None of the values below was calculated or measured; each is a machine-learned estimate of what the named method would yield. Some random noise has been added.

The ML-predicted HSE06 prediction for the binding energy (neutral pair relative to its separate neutral parts, positive if bound) of an interstitial Na atom with an extra H atom between lattice sites as its nearest neighbour in germanium is 1.18 eV.
Question: For Ag(111) in contact with C40-type VSi2(11-21) across an interface containing O at 0.57 monolayer coverage (remark: this method has passed no lab check, and failed one on pairs that react), what is the work of separation (relaxed, with the impurity staying on whichever surface gives the lower energy) in ML-predicted r2SCAN+rVV10? Answer: about 1.0 J/m2.
ML-predicted r2SCAN+rVV10 predicts the relaxed separation work for Mo(110) in contact with X1 oxyorthosilicate-type La2SiO5(100) across an interface containing Ti at 0.60 monolayer coverage (remark: this method failed a lab check: a work of adhesion's change between two substrates) to be 1.69 J/m².
Within ML-predicted r2SCAN, the impurity-modified work of separation for NiAl(110)/CuAl2-type Ni2B(112) with 5.3 F atoms per square nanometre between film and substrate (remark: not checked against measurements) comes to 1.3 J/m2.
